Output of a DFT surrogate (not first-principles results):

| Formula | Method | Remark | Mass density ρm [g/cm³] |
|---|---|---|---|
| amorphous Sn43Zn30W27 oxide | ML-r2SCAN+rVV10 | a learned potential made the glass | 6.41 |